Al1 Ga2 N3 O5 S1 Zn2 [P6₃mc, hexagonal] was studied in ML-r²SCAN, where its high-frequency dielectric constant ε_∞ (r2SCAN) equals 3.9.
Within ML-r²SCAN, Ba1 Cl2 F4 O4 [Cmcm, orthorhombic] is found to have a high-frequency dielectric constant ε_∞ (r2SCAN) of 2.6.
N2 O1 Ra3 Zn1 [C2, monoclinic] was studied in ML-HSE, where its high-frequency dielectric constant equals 5.6.
Within ML-HSE06, on the structure from r2SCAN+U, F6 La3 V1 [P2₁/c, monoclinic] is found to have a high-frequency dielectric constant of 4.1.